# Surrogate-model predictions for materials that may not exist (not first-principles results)

Q: What does ML-DFT (r2SCAN) give for AgZn₂Al [R3̄m] (remark: without LO-TO splitting)?
A: The top zone-centre optical mode is 266 cm^-1.

Task: estimate the ML-r2SCAN+rVV10 result for Cs₃Ga₂AlTe₆ [C2/c].
Answer: formation energy from the elements -0.9 eV atom⁻¹

Q: What does ML-DFT (r2SCAN) give for the (151) surface of ZrPt₅Au [Cmmm]?
A: The electron work function is 5.1 eV.

Q: What does ML-r2SCAN+U give for paired Mn-on-Pd and Pd-on-Mn antisites in MnPd₂F₈ [C2/c] (charge: 0)?
A: The defect formation energy E_form of a closely spaced antisite pair is 0.7 eV.

Task: estimate the ML-r2SCAN+rVV10 result for a-In₂O₃–SiO₂–MgO (51.5 mol% In₂O₃, 36.4 mol% SiO₂, 12.1 mol% MgO) (remark: a learned potential made the glass).
Answer: energy of formation from the elements -2.2 eV atom⁻¹

Task: estimate the ML-r2SCAN with HSE06's shift result for amorphous Al47Si29Mo24 oxide (remark: a learned potential made the glass; this method failed a lab check).
Answer: predicted E_g (Tauc) 4.3 eV

Q: What does ML-hybrid DFT (HSE06) give for Rb₂EuMgSb₂ [P4̄m2]?
A: The electronic dielectric constant is 6.0.

Q: What does ML-r2SCAN+rVV10 give for MgAl₂Se₄(0001) [R3̄m] grown on YGa₂(101̄1) [P6/mmm] (remark: this method failed a lab check)?
A: The W_sep is 0.4 J m⁻².